Approximate values from a learned model for possibly hypothetical materials (not calculations)

Calculations on PrY2CaSe4 (No. 10) with ML-r²SCAN yield an imaginary part of the dielectric constant at a wavelength of 633 nm of 2.3.
Calculations on Mo4Sm2O15 (No. 2) with ML-r²SCAN yield an E_coh of 6.08 eV per atom.
Calculations on Ga2Sc3Si3 (No. 63) with ML-r²SCAN yield a reflectance (λ = 633 nm) of 54.0 %.
With ML-r²SCAN, we obtain for Pb2MoAg2Ti3O14 (No. 146) an average phonon frequency of 326 cm⁻¹.
Calculations on ScCu on CdSe(10-10) with ML-r2SCAN with HSE06 band edges (remark: this method failed a lab check) yield a hole barrier height of 1.68 eV.
Calculations on SnBaS2 (No. 8) with ML-r2SCAN+rVV10 shifted to the HSE06 gap yield a refractive index at 589 nm of 3.31.
With ML-r2SCAN+U+rVV10 shifted to the HSE06 gap, we obtain for CrTlK2Cl6 (No. 14) a n (E ∥ c, λ = 589 nm) of 1.90.
With ML-r²SCAN, we obtain for SrPd2AsAl (No. 129) a reflectance (λ = 550 nm) of 59.2 %.
Calculations on Zn4OSe2S (No. 121) with ML-r²SCAN yield a longitudinal acoustic velocity of 4.95 km s⁻¹.
Calculations on Ga2BaSe4 (No. 70) with ML-r2SCAN+rVV10 yield a vibrational free energy at 50 K of 25.5 meV/atom.
With ML-r²SCAN, we obtain for InB (No. 129) (remark: probably metallic, and in good metals electrons carry most of the heat) a κ_min of 0.724 W/(m K).
Calculations on SnAgLa (No. 186) with ML-r²SCAN yield a lightness (L*) of 77.8.
With ML-r2SCAN+rVV10, we obtain for an orthorhombic LaRh (010)/tetragonal Ba2SnO4 (001) stack a potential step due to the interface dipole of 1.88 eV.
Calculations on Fe14SnMo (No. 65) with ML-r²SCAN yield an rms Fermi velocity ⟨v_F²⟩^(1/2) of 3.10 ×10⁵ m/s.
With ML-r2SCAN+rVV10, we obtain for C10Na10Cu2O12 (P21/c) an E_coh of 5.09 eV per atom.
With ML-r2SCAN with spin–orbit coupling, we obtain for BaGeP2 (C2/c) a bandgap (r2SCAN, SOC included) of 1.06 eV.